A fitted model's guesses:

We ran ML-r2SCAN+rVV10 on amorphous Hf25.3Nb5.3Al2.3O67.2 (remark: a learned potential made the glass) and found that its ΔEf is -3.6 eV per atom.
When amorphous Lu20.4La11.9Nb3.8B2.3O61.5 is calculated with ML-r2SCAN+rVV10 (remark: a learned potential made the glass), the ΔEf is -3.6 eV per atom.
When amorphous GeAsSe (atomic ratio Ge:As:Se = 43:24:33) is calculated with ML-r2SCAN+rVV10 (remark: a learned potential made the glass), the ΔEf is 0.0 eV per atom.
When amorphous Mo71La29 oxynitride with 50% N is calculated with ML-r2SCAN+rVV10 (remark: a learned potential made the glass), the ΔEf is -1.9 eV per atom.
When amorphous NiC (atomic ratio Ni:C = 28:72, 1.728 g/cm3) is calculated with ML-r2SCAN+rVV10 (remark: a learned potential made the glass), the ΔEf is 0.6 eV per atom.
We ran ML-r2SCAN+rVV10 on amorphous Al30.3Hf4.2Zr2.3Si1.5O61.6 (remark: a learned potential made the glass) and found that its ΔEf is -3.3 eV per atom.
We ran ML-DFT (r2SCAN) on amorphous TiSiP (atomic ratio Ti:Si:P = 72:9:19) (remark: a learned potential made the glass) and found that its ΔEf is -0.6 eV per atom.
When amorphous Al98Mn2 oxide is calculated with ML-r2SCAN+rVV10 (remark: a learned potential made the glass), the ΔEf is -3.2 eV per atom.
We ran ML-r2SCAN+rVV10 on amorphous Mg21.9Al14.2Si6.9O57 (remark: a learned potential made the glass) and found that its ΔEf is -3.1 eV per atom.
We ran ML-r2SCAN+rVV10 on amorphous hafnium silicon zirconium oxide (Hf0.58Si0.34Zr0.08O2) (remark: a learned potential made the glass) and found that its ΔEf is -3.4 eV per atom.
When amorphous MgAlSe (atomic ratio Mg:Al:Se = 12:5:83) is calculated with ML-r2SCAN+rVV10 (remark: a learned potential made the glass), the ΔEf is -0.2 eV per atom.
When amorphous NiBaP (atomic ratio Ni:Ba:P = 52:26:22) is calculated with ML-DFT (r2SCAN) (remark: a learned potential made the glass), the ΔEf is -0.5 eV per atom.
When amorphous La20.2Ti16.5O63.3 is calculated with ML-r2SCAN+rVV10 (remark: a learned potential made the glass), the ΔEf is -3.6 eV per atom.
We ran ML-r2SCAN+rVV10 on amorphous Se55Zr45 oxynitride with 42% N (remark: a learned potential made the glass) and found that its ΔEf is -1.7 eV per atom.
We ran ML-r2SCAN+rVV10 on amorphous Y21.1Zr12.4Ta2.9O63.6 (remark: a learned potential made the glass) and found that its ΔEf is -3.7 eV per atom.
When amorphous Nb65Na16B14Sr5 oxide is calculated with ML-r2SCAN+rVV10 (remark: a learned potential made the glass), the ΔEf is -2.8 eV per atom.
We ran ML-r2SCAN+rVV10 on amorphous In62Zn19Si19 oxide (remark: a learned potential made the glass) and found that its ΔEf is -2.0 eV per atom.
When amorphous In83Mo17 oxide is calculated with ML-r2SCAN+rVV10 (remark: a learned potential made the glass), the ΔEf is -1.9 eV per atom.
When amorphous Te27.3Nb5.2O67.5 is calculated with ML-r2SCAN+rVV10 (remark: a learned potential made the glass), the ΔEf is -1.4 eV per atom.
When amorphous CN (atomic ratio C:N = 81:19, 2.746 g/cm3) is calculated with ML-r2SCAN+rVV10 (remark: a learned potential made the glass), the ΔEf is 0.3 eV per atom.
We ran ML-DFT (r2SCAN) on amorphous Al46Ni54 (remark: a learned potential made the glass) and found that its ΔEf is -0.4 eV per atom.
We ran ML-r2SCAN+rVV10 on amorphous As28Ge29Te43 (remark: a learned potential made the glass) and found that its ΔEf is 0.1 eV per atom.
When amorphous In35.7Ca10.7O32.1N21.4 is calculated with ML-r2SCAN+rVV10 (remark: a learned potential made the glass), the ΔEf is -1.3 eV per atom.
When amorphous Mg78Zn22 oxynitride with 25% N is calculated with ML-r2SCAN+rVV10 (remark: a learned potential made the glass), the ΔEf is -2.0 eV per atom.
When amorphous SeS (atomic ratio Se:S = 71:29) is calculated with ML-r2SCAN+rVV10 (remark: a learned potential made the glass), the ΔEf is 0.1 eV per atom.
We ran ML-r2SCAN+rVV10 on amorphous Zn33.9Ti7.7La3.6O54.8 (remark: a learned potential made the glass) and found that its ΔEf is -2.2 eV per atom.
We ran ML-DFT (r2SCAN) on amorphous CoHfS (atomic ratio Co:Hf:S = 36:36:28) (remark: a learned potential made the glass) and found that its ΔEf is -0.8 eV per atom.
When amorphous Al17.8Ge8.2Te5.3Ta4.3O64.4 is calculated with ML-r2SCAN+rVV10 (remark: a learned potential made the glass), the ΔEf is -2.5 eV per atom.
We ran ML-r2SCAN+rVV10 on amorphous Zn66Si34 oxide (remark: a learned potential made the glass) and found that its ΔEf is -2.2 eV per atom.
When amorphous W56La44 oxide is calculated with ML-r2SCAN+rVV10 (remark: a learned potential made the glass), the ΔEf is -2.9 eV per atom.
When amorphous La14.6Ta10.9Hf8.5O66 is calculated with ML-r2SCAN+rVV10 (remark: a learned potential made the glass), the ΔEf is -3.6 eV per atom.
We ran ML-r2SCAN+rVV10 on a-YSiTiOx (Y:Si:Ti = 51:37:12) (remark: a learned potential made the glass) and found that its ΔEf is -3.5 eV per atom.